Surrogate-model predictions for materials that may not exist:

Mn2Sb3O5I3 in P-1 was studied in ML-r2SCAN+U+rVV10, where its DOS effective mass m_d* of the conduction band equals 1.89 m_e. Within ML-r2SCAN+rVV10 and r2SCAN, the barium arsenide Ba5As4 in Cmce is found to have a maximum polar LO phonon wavenumber of 188 1/cm. V4Mo3Si in P4/mmm was studied in ML-r²SCAN (remark: probably metallic, and in good metals electrons carry most of the heat), where its κ_L,min equals 1.31 W m⁻¹ K⁻¹. Within ML-r²SCAN, Ag2Bi10Hg3La2Pu3 in P21/m is found to have a DOS at E_F of 0.488 per eV per atom.